Surrogate-model predictions

silicon, Be on Si's site next to Br on Si's site
functional: ML-predicted HSE06
binding energy (positive if they attract) (Be_Si(-2) + Br_Si(+2) → Be_Si–Br_Si(0)): 2.26 eV

α-quartz SiO2 [P3221], N_O-V_Si complex
functional: surrogate HSE06
binding energy of the pair in charge state +1: 4.84 eV

θ-Al2O3 [C2/m], complex of Ge substituting for Al and substitutional Na on the Al site at nearest-neighbour separation
functional: surrogate HSE06
energy lowering upon pairing, Ge_Al(+1) + Na_Al(-1) → Ge_Al–Na_Al(0): 0.73 eV

monoclinic HfO2 [P21/c], Sn on Hf's site next to interstitial vanadium (V, which isn't a vacancy)
functional: estimated HSE
remark: shallow levels aren't counted
(0/+1) CTL above the VBM: 3.88 eV

wurtzite GaN, single Zn atom replacing Ga in the first coordination shell of the Mn_i defect
functional: estimated HSE06
complex binding energy, Zn_Ga(-1) + Mn_i(+1) → Zn_Ga–Mn_i(0): 1.02 eV

monoclinic ZrO2, vacancy left by a missing Zr atom in the first coordination shell of Al substituting for Zr
functional: surrogate HSE06
association energy for Al_Zr(-1) + v_Zr(-2) → Al_Zr–v_Zr(-3): 0.7 eV

Hf0.5Zr0.5O2 in hafnia's polar orthorhombic form, with Hf and Zr in alternate (001) planes, Ga_Zr substitution paired with Li in place of one Hf atom
functional: estimated HSE06
remark: shallow levels aren't counted
ε(0/-1) above the valence band maximum: 1.18 eV

3C-SiC, substitutional B on the C sublattice paired with interstitial F
functional: ML-HSE06
remark: shallow levels aren't counted
+1/0 ionization level above the VBM: 0.83 eV